Estimates for ideal, clean interfaces

surrogate r2SCAN+rVV10 run on film of YNiBi (100) on BeO₂H₂ (001) finished: ideal work of separation = 0.94 J/m2
surrogate r2SCAN+rVV10 run on I4/m Ti5Te4(100) on R-3c Zr3O(10-11) finished: ideal work of separation = 1.39 J/m2
surrogate r2SCAN+rVV10 run on Fm-3m Ag(100) on Fm-3m Au(110) finished: ideal work of separation = 2.25 J/m2
surrogate r2SCAN+rVV10 run on film of ZrTe₃ (001) on HfTe₂ (0001) finished: ideal work of separation = 0.27 J/m2